Calculated results with some random noise added

approximate HSE06 run on monoclinic ZrO2 in #14, Ge–F defect pair (Ge_Zr–F_i) (remark: Ge_Zr–F_i can rearrange into a lower defect; F_i can rearrange into a lower defect) finished: pair binding energy (positive means attraction) for Ge_Zr^{0} + F_i^{-} -> (Ge_Zr–F_i)^{-} = 0.29 eV
approximate HSE06 run on A-type La2O3, Hf–Si defect pair (Hf_La–Si_La) (remark: the host may rearrange around Hf_La–Si_La(0); a level of Hf_La(0) may be missing) finished: pair binding energy (positive means attraction) for neutral pair from neutral constituents = 1.22 eV
approximate HSE06 run on HfZrO4 in Pc, vacancy of O next to interstitial H, an ordered alloy finished: pair binding energy (positive means attraction) for V_O^{-} + H_i^{-} -> (V_O–H_i)^{2-} = 0.84 eV
approximate HSE06 run on Ge, As–Bi defect pair (As_Ge–Bi_Ge) finished: pair binding energy (positive means attraction) for neutral pair from neutral constituents = 0.63 eV
approximate HSE06 run on cubic CaF2, O–F defect pair (O_F–F_i) (remark: O_F–F_i(+2) has rearranged away from the named sites; the host may rearrange around O_F(+2)) finished: pair binding energy (positive means attraction) for O_F^{2+} + F_i^{0} -> (O_F–F_i)^{2+} = 1.09 eV
approximate HSE06 run on alpha-Al2O3 in #167, Zr–Zr defect pair (Zr_Al–Zr_Al) finished: pair binding energy (positive means attraction) for n-type limit, EF = Ec = 2.02 eV
approximate HSE06 run on diamond (C), B–C defect pair (B_C–C_i) finished: pair binding energy (positive means attraction) for neutral pair from neutral constituents = 2.52 eV
approximate HSE06 run on zinc-blende GaAs in F-43m, Cu on Ga's site next to Ga on As's site (remark: Cu_Ga–Ga_As can rearrange into a lower defect) finished: pair binding energy (positive means attraction) for Cu_Ga^{-} + Ga_As^{0} -> (Cu_Ga–Ga_As)^{-} = 1.15 eV
approximate HSE06 run on monoclinic HfO2, Sn–N defect pair (Sn_Hf–N_i) (remark: N_i can rearrange into a lower defect) finished: pair binding energy (positive means attraction) for Sn_Hf^{0} + N_i^{-} -> (Sn_Hf–N_i)^{-} = 0.27 eV
approximate HSE06 run on Si, C–Cu defect pair (C_Si–Cu_i) (remark: the host may rearrange around C_Si–Cu_i(-1)) finished: pair binding energy (positive means attraction) for C_Si^{0} + Cu_i^{0} + e⁻ -> (C_Si–Cu_i)^{-} = -0.03 eV
approximate HSE06 run on rhombohedral LaAlO3, vacancy–H defect pair (V_La–H_i) finished: pair binding energy (positive means attraction) for V_La^{3-} + H_i^{+} -> (V_La–H_i)^{2-} = 1.96 eV
approximate HSE06 run on beta-Si3N4 in P63/m, C on Si's site next to a vacancy of N (remark: C_Si–v_N can rearrange into a lower defect) finished: pair binding energy (positive means attraction) for C_Si^{0} + V_N^{+} -> (C_Si–V_N)^{+} = 2.43 eV